These calculated values have been blurred a little, so none is exact

wurtzite AlN (space group P63mc), nearest-neighbour configuration of Ge occupying one Al site and the Zn_Al substitutional defect | approximate HSE06 | binding energy with the Fermi level at the valence band's top: 0.28 eV
wurtzite GaN, single Mn atom replacing Ga in the first coordination shell of the Ga monovacancy | approximate HSE06 | charge-conserving binding energy for Mn_Ga(+1) + v_Ga(0) → Mn_Ga–v_Ga(+1): 1.11 eV
α-quartz SiO2, C-on-Si substitution as a nearest neighbour of the Cu interstitial | approximate HSE06 (remark: the host may rearrange around C_Si–Cu_i(-1); C_Si–Cu_i can rearrange into a lower defect) | ε(0/-1) measured down from the conduction band edge: 2.65 eV
HfZrO4 (space group Pc), nearest-neighbour pair of the W-on-Hf substitution and interstitial H, an ordered alloy | approximate HSE06 | binding energy (positive if they attract) (W_Hf(0) + H_i(+1) → W_Hf–H_i(+1)): -0.55 eV